Surrogate-model predictions

- wurtzite AlN, Mn on Al's site next to Si on Al's site: ML-estimated HSE06 (remark: shallow levels aren't counted) +2/+1 level relative to the VBM 0.78 eV
- β-Ga2O3 (C2/m), substitutional O on the Ga sublattice next to the Ga vacancy: ML-HSE06 (remark: shallow levels aren't counted) +2/+1 charge-state transition energy above the VBM 1.01 eV
- 2H-MoS2 (P63/mmc), Zn_Mo-Cl_i pair: ML-HSE06 (remark: shallow levels aren't counted) transition level above valence band (0/-1) 0.3 eV
- zinc-blende GaSb, Y substituting for Ga and one Cl atom in place of a host Sb atom side by side: ML-estimated HSE06 (remark: shallow levels aren't counted) (+2/+1) level measured from the valence band maximum 0.3 eV
- ferroelectric orthorhombic HfO2, Mn_Hf-Ti_Hf pair: ML-predicted HSE06 (remark: shallow levels aren't counted) position of the +2/+1 level above the VBM 0.68 eV
- zircon, ZrSiO4, extra, interstitial Cr atom beside Ge in place of one Si atom: ML-estimated HSE06 (remark: shallow levels aren't counted) ε(+1/0) − E_V 4.39 eV
- α-Al2O3 (R-3c), one Be atom in place of a host Al atom next to substitutional Mg on the Al site: estimated HSE06 (remark: shallow levels aren't counted) transition level for -1/-2 relative to the VBM 1.84 eV
- rutile TiO2 (P42/mnm), Co_i interstitial beside lithium in place of one titanium atom: ML-estimated HSE06 (remark: shallow levels aren't counted) transition level above valence band (-1/-2) 2.62 eV